Approximate values: calculated results with some random noise added.

For reference, the approximate HSE metastable (-1/0) level relative to the valence band maximum for the Ge–Ti complex (Ge_Al–Ti_Al) in α-Al2O3 (R-3c, No. 167) is 5.2 eV.
According to approximate r²SCAN, the metastable (-1/0) level relative to the valence band maximum for the N–Ti complex (N_O–Ti_Zr) in baddeleyite (O2Zr) equals about 0.96 eV.
In the approximate HSE description of Ga on Ti's site next to Mg on Ti's site in rutile TiO2 (P42/mnm) (remark: sensitive to the host's soft mode; the host may rearrange around Ga_Ti–Mg_Ti(+2)), the metastable (+1/+2) level relative to the valence band maximum is 0.73 eV.
Our approximate HSE estimate of the metastable (-2/-1) level relative to the valence band maximum for B on Si's site next to P on Si's site in HfSiO4 (I41/amd) is 5.07 eV.
For reference, the approximate r²SCAN metastable (-1/0) level relative to the valence band maximum for a Sr-on-Hf substitution in ferroelectric orthorhombic HfO2 is 0.2 eV.
Using approximate r²SCAN, we find that the metastable (+1/+2) level relative to the valence band maximum for the Al–N complex (Al_Y–N_O) in C-type O3Y2 is 1.27 eV.
The value we adopt for the approximate HSE metastable (-1/0) level relative to the valence band maximum of the H–H complex (H_i–H_i) in orthorhombic HfO2 (Pca21, No. 29) is 6.06 eV.
Note that the approximate r²SCAN metastable (-1/0) level relative to the valence band maximum for the Al–Y complex (Al_Zr–Y_Zr) in monoclinic ordered Hf0.5Zr0.5O2 (Pc, No. 7, ordered arrangement of the alloy atoms) is 0.44 eV.
In approximate r²SCAN, the metastable (+1/+2) level relative to the valence band maximum associated with the Be–P complex (Be_Ga–P_N) in GaN (remark: Be_Ga–P_N can rearrange into a lower defect) is about 0.20 eV.
For a Ge-on-Al substitution in AlN, the metastable (0/+1) level relative to the valence band maximum expected from approximate HSE is 5.13 eV.
Property: metastable (-1/0) level relative to the valence band maximum; system: the B–N complex (B_Mg–N_O) in MgO; approximate HSE value: about 6.75 eV.
Approximate HSE puts the metastable (-2/-1) level relative to the valence band maximum for the La–H complex (La_Hf–H_i) in monoclinic ordered Hf0.5Zr0.5O2 (Pc, No. 7, ordered arrangement of the alloy atoms) at about 2.35 eV.
When Sn on Hf's site next to Zr on Hf's site in monoclinic HfO2 (P21/c) is treated with approximate HSE, the metastable (-2/-1) level relative to the valence band maximum is about 4.16 eV.
The entry for S on O's site next to Si on Hf's site in monoclinic HfO2 (P21/c) (remark: a level of S_O–Si_Hf may be missing) records the approximate HSE metastable (+2/+3) level relative to the valence band maximum as 0.66 eV.
For a system consisting of the Y–vacancy complex (Y_La–V_O) in A-type La2O3, the approximate PBE0 metastable (-1/0) level relative to the valence band maximum is 5.21 eV.
